Surrogate-model predictions

crystal  symmetry  system  method  result
low quartz (SiO2)  -  nearest-neighbour pair of one Li atom in an interstitial position and substitutional Be on the Si site  surrogate HSE06  binding energy of the -1 complex 3.12 eV
monoclinic HfO2  -  N_i interstitial beside an extra, interstitial lithium atom  ML-estimated HSE06  complex binding energy for total charge 0 0.64 eV
4H-SiC  -  substitutional Cr on the C sublattice paired with a N_i interstitial  estimated HSE06  reaction energy gain for Cr_C(+2) + N_i(0) → Cr_C–N_i(+2) 0.8 eV
zinc-blende AlAs  -  interstitial Li atom in the first coordination shell of the F interstitial  estimated HSE06  energy lowering upon pairing, F_i(+1) + Li_i(+1) → F_i–Li_i(+2) -0.11 eV
zinc-blende GaP  -  one Be atom in place of a host Ga atom and Be at a site normally held by Ga side by side  surrogate HSE06  binding energy (positive if they attract) (Fermi level at mid-gap) -0.4 eV
molybdenite (MoS2)  P63/mmc  Li_Mo-N_S complex  surrogate HSE06  fixed-charge binding energy (q = -2) 0.12 eV
ZnTe  F-43m  extra, interstitial Be atom beside C in place of one Te atom  ML-estimated HSE06  binding energy of the 0 complex 2.2 eV
bixbyite Y2O3  -  complex of a single Ti atom replacing Y and Ge at a site normally held by Y at nearest-neighbour separation  ML-HSE06  binding energy of the neutral pair 1.37 eV
wurtzite BeO  -  chlorine substituting for oxygen paired with a titanium atom occupying a beryllium site  ML-estimated HSE06  charge-conserving binding energy for Cl_O(-1) + Ti_Be(-1) → Cl_O–Ti_Be(-2) 2.63 eV
bulk hexagonal BN  -  titanium replacing a boron atom beside copper replacing a boron atom  surrogate HSE06  binding energy (attraction positive) for Cu_B(-1) + Ti_B(0) → Cu_B–Ti_B(-1) 2.29 eV
hexagonal GeO2  -  interstitial Li beside Se in place of one O atom  surrogate HSE06  binding energy (positive if they attract) (Se_O(+2) + Li_i(+1) → Se_O–Li_i(+3)) -0.98 eV
monoclinic ZrO2  -  single Y atom replacing Zr in the first coordination shell of one Sn atom in place of a host Zr atom  ML-predicted HSE06  binding energy (positive if they attract) (Fermi level at the host's own trapped hole's level) 0.19 eV
diamond-cubic Ge  Fd-3m  one Bi atom in place of a host Ge atom as a nearest neighbour of one Li atom in an interstitial position  estimated HSE06  binding energy when E_F lies at the conduction band's bottom 0.06 eV
zinc-blende GaAs  -  Ca in place of one Ga atom paired with Te on the As site  surrogate HSE06  binding energy (positive if they attract) (Ca_Ga(-1) + Te_As(+1) → Ca_Ga–Te_As(0)) 0.43 eV
theta-Al2O3  C2/m  nearest-neighbor pair of Cl on the O site and C substituting for O  estimated HSE06  complex binding energy for total charge +5 -1.43 eV
wurtzite GaN  -  tin replacing a gallium atom paired with an yttrium atom occupying a gallium site  ML-estimated HSE06  binding energy (positive if they attract) (Sn_Ga(+1) + Y_Ga(0) → Sn_Ga–Y_Ga(+1)) -0.03 eV
rhombohedral LaAlO3  -  Lu_Al-H_i complex  ML-HSE06  binding energy for E_F pinned at the conduction band's bottom 0.4 eV
hexagonal La2O3  P-3m1  interstitial vanadium next to the La self-interstitial  ML-DFT-HSE06  pair binding energy (La_i³⁺ + vanadium_i³⁺ ⇌ (La_i–vanadium_i)⁶⁺, energy released on pairing) -0.92 eV
diamond cubic Si  Fd-3m  O occupying one Si site in the first coordination shell of Se at a site normally held by Si  ML-HSE06  Fermi-level-dependent binding energy at mid-gap 2.44 eV
2H-WSe2  -  K atom at an interstitial site beside B replacing a W atom  surrogate HSE06  binding energy (attraction positive) for B_W(-2) + K_i(+1) → B_W–K_i(-1) 1.06 eV
zinc-blende ZnS  -  substitutional Ni on the Zn site next to a single H interstitial  estimated HSE06  binding energy (positive if they attract) (between neutral defects) 1.53 eV
monoclinic Ga2O3  -  complex of a phosphorus atom occupying an oxygen site and a gallium atom at an interstitial site  ML-estimated HSE06  binding energy (positive if they attract) (P_O(+5) + Ga_i(+3) → P_O–Ga_i(+8)) -2.88 eV
wurtzite ZnO  P63mc  nearest-neighbour configuration of an extra H atom between lattice sites and Be at an interstitial site  ML-HSE06  E_B (neutral) -0.27 eV
InP (indium monophosphide)  -  pair made of the vanadium interstitial and the K interstitial  ML-HSE  E<sub>bind</sub> (K<sub>i</sub><sup>+1</sup> + vanadium<sub>i</sub><sup>0</sup> -> (K<sub>i</sub>-vanadium<sub>i</sub>)<sup>+1</sup>, positive = bound) 0.21 eV